Estimated by a model fitted to DFT

| compound | theory | remark | work of separation W_sep [J/m²] |
|---|---|---|---|
| trigonal Ge₂Sb₂Te₅(0001) grown on cubic Li₂Se(111) | estimated r2SCAN+rVV10 | - | 0.3 |
| hexagonal PtSb(10-10) grown on tetragonal FePt(100) | estimated r2SCAN+rVV10 | - | 2.63 |
| fcc Al(111) grown on rhombohedral Bi₂Se₃(0001) | estimated r2SCAN+rVV10 | this method failed a lab check: work of separation | 0.5 |
| Fm-3m Pb(110) on R3m RbIO3(11-20) | estimated r2SCAN+rVV10 | this method failed a lab check: work of separation | 0.38 |
| monoclinic Ir₄Si₅(10-1) grown on orthorhombic Zr₂Se(010) | estimated r2SCAN+rVV10 | - | 3.4 |
| R-3m KLaS2(0001) on Ama2 Sr2GeSe4(100) | estimated r2SCAN+rVV10 | - | 0.72 |
| Fd-3m ZrW2(100) on P63/mmc Mg(0001) | estimated r2SCAN+rVV10 | - | 2.85 |
| Fm-3m TbTe(100) on Pm-3m K3OI(110) | estimated r2SCAN+rVV10 | this method failed a lab check: work of separation | 0.28 |
| CsCl-type PrHg(110) grown on cubic KCl(110) | estimated r2SCAN+rVV10 | this method failed a lab check: work of separation | 0.4 |
| fcc Ni(110) grown on rhombohedral Ga₂O₃(01-12) | estimated r2SCAN+rVV10 | this method failed a lab check: work of separation | 1.88 |
| orthorhombic K₂PtS₂(011) grown on orthorhombic InGaN₂(100) [wurtzite (11-20)] | estimated r2SCAN+rVV10 | - | 0.7 |
| defect chalcopyrite ZnAl₂Te₄(100) grown on tetragonal Ba₂ZrO₄(001) | estimated r2SCAN+rVV10 | - | 0.28 |
| tetragonal Mo₅Ge₃(101) grown on tetragonal TiAl₃(101) | estimated r2SCAN+rVV10 | - | 4 |
| Heusler Co₂FeGa(111) grown on cubic ZrO₂(111) | estimated r2SCAN+rVV10 | this method failed a lab check: work of separation | 1.81 |
| rhombohedral RbTmO₂(10-11) grown on cubic NaF(100) | estimated r2SCAN+rVV10 | - | 0.26 |
| trigonal BaMg₂Sb₂(0001) grown on rhombohedral RbErS₂(0001) | estimated r2SCAN+rVV10 | - | 0.2 |